ML estimates for real and hypothetical materials (not simulated directly).

We ran ML-GGA-PBEsol on the (10-13) Hf2Si3Fe7 surface (space group P-3m1) and found that its workfunction is 4.31 eV.
We ran ML-r2SCAN+U on the (11-20) IrCrO3 surface (space group R-3) (from the bulk band edges) and found that its valence band maximum below the vacuum level is 5.56 eV.
When the PdBi2–Cd2SeTe(110) interface is calculated with ML-r²SCAN, the interface energy E_int is 0.50 J/m2.
When Va_O in AlY7O12 (space group C2/c) is calculated with ML-HSE (remark: further charges may be stable), the ε(+/0) − E_v is 4.28 eV.
We ran ML-r2SCAN with HSE06 band edges on F on O's site in BaSnO3 (space group R-3m) (remark: further charges may be stable) and found that its ε(0/−) − E_v is 3.57 eV.
When Va_O in CsTbO2 (space group R-3m) is calculated with ML-HSE (remark: further charges may be stable; 4f levels left out), the ε(+/0) − E_v is 4.07 eV.
When amorphous Ga21Ag10Se69 is calculated with ML-r2SCAN+rVV10 (remark: a learned potential made the glass), the E is 26.1 GPa.
When Sr2Ga3Pd3Au7 (space group C2/m) is calculated with ML-r²SCAN, the electrical resistivity at 300 K is 28.4 uOhm cm.
When amorphous Ge21Ga4Te75 is calculated with an ML model of a learned potential, the density is 5.34 g cm⁻³.
When TcAu2Al5 (space group P4/nmm) is calculated with ML-r²SCAN, the formation energy from the elements is -0.43 eV/atom.
When C10H12N2O4Zn (space group R3m) is calculated with ML-r2SCAN+rVV10, the estimated band gap E_g is 3.99 eV.
We ran ML-r²SCAN on Pd7Pt(O2)8 (space group R-3) and found that its estimated band gap E_g is 0.89 eV.